1. C₁₄H₁₂N₂O₄S (P2₁): ML-r²SCAN+rVV10 formation energy -0.17 eV/atom